Output of a DFT surrogate for possibly hypothetical materials (not calculations)

K2SnTe3 (P21/c) by ML-HSE → predicted bandgap 1.67 eV
PbMgNiF₆ (lead magnesium nickel fluoride) (P3̄1c, No. 163) by ML-HSE → predicted bandgap 5.89 eV
C3H6KO7P (P212121) by ML-HSE → predicted bandgap 6.64 eV
Li₃Mn₂InSe₂O₃ (R3, No. 146) by ML-HSE → predicted bandgap 2.36 eV
BaCuF5 (Imma) by ML-HSE → predicted bandgap 3.40 eV
Ag₃FeI₆ (silver iron iodide) (R3̄m, No. 166) by ML-HSE → predicted bandgap 1.09 eV
PtICl₃ (Cc, No. 9) by ML-HSE → predicted bandgap 1.79 eV
CsReCl₆ (cesium rhenium chloride) (R3̄, No. 148) by ML-HSE → predicted bandgap 0.69 eV
RbInTeSe (Ima2, No. 46) by ML-HSE → predicted bandgap 2.43 eV
AgSn2 (P6222) by ML-HSE → predicted bandgap 0.00 eV
C8H24Cl2N4 (P21/c) by ML-HSE → predicted bandgap 6.82 eV
Be₂GeS₄ (Pmn2₁, No. 31) by ML-HSE → predicted bandgap 3.08 eV
Ba4Sb2O9 (P1) by ML-HSE → predicted bandgap 4.30 eV
Cu₂SiSeS₂ (Imm2, No. 44) by ML-HSEsol → predicted bandgap 1.30 eV
C₃H₁₀ClN₃S (P1̄, No. 2) by ML-HSE → predicted bandgap 4.85 eV
Cs8U4Se9S3O4 (P21/c) by ML-HSE → predicted bandgap 1.70 eV
K4Tl5SbPt2C3Br5 (C2/m) by ML-HSE → predicted bandgap 0.03 eV
La₁₅Sn₁₅Ge₁₆Pt₂₄ (C2/m, No. 12) by ML-HSE → predicted bandgap 0.00 eV
HgZn4S5 (R3m) by ML-DD-r2SCANH with spin-orbit coupling → predicted bandgap 2.45 eV
Na3Li3Al2B8O18 (R-3) by ML-HSE → predicted bandgap 7.08 eV
Mn-Fe-Al compound Mn₄Fe₃Al (Cm, No. 8) by ML-HSE → predicted bandgap 0.00 eV
K₂Na₂BeP₂ (potassium sodium beryllium phosphide) (R3̄m, No. 166) by ML-G0W0 with spin-orbit coupling → predicted bandgap 2.42 eV
Ba₃Au₂O₅ (barium gold oxide) (Pbca, No. 61) by ML-HSE → predicted bandgap 2.81 eV
Mn₁₇S₁₈ (manganese sulfide) (R3̄m, No. 166) by ML-HSE → predicted bandgap 0.00 eV
Hf₂Zr₅B₄N₄ (R3̄m, No. 166) by ML-HSE → predicted bandgap 0.00 eV
Ga₇P₇H₃Cl₃ (P1, No. 1) by ML-HSE → predicted bandgap 2.79 eV
MgGa2ZrN4 (I-42m) by ML-GW (G0W0 from HSE06) → predicted bandgap 4.03 eV
Na₅TaWSe₄O₄ (P2₁, No. 4) by ML-HSE → predicted bandgap 3.05 eV
Y-Sc-Co-In compound YScCoIn (F4̄3m, No. 216) by ML-HSE → predicted bandgap 0.00 eV
Ca₂AgNi₂V₃O₁₂ (I4₁/acd, No. 142) by ML-HSE → predicted bandgap 3.65 eV
GeSb₃O₈ (P4₁, No. 76) by ML-HSE → predicted bandgap 3.37 eV
GdYCo₅TeP₄ (Pnma, No. 62) by ML-HSE → predicted bandgap 0.00 eV